# Learned estimates of DFT results for possibly hypothetical materials

Fr2Nb6VCl18 [R-3] by ML-r2SCAN+U => elastic modulus (E) 44 GPa
trigonal LaLiZnAs2 [P3m1] by ML-r2SCAN+rVV10 => elastic modulus (E) 95 GPa
rhombohedral KPd4Sr12 [R-3] by ML-r2SCAN meta-GGA => elastic modulus (E) 20 GPa
ZrSrF6 [R-3m] by ML-r2SCAN meta-GGA => elastic modulus (E) 66 GPa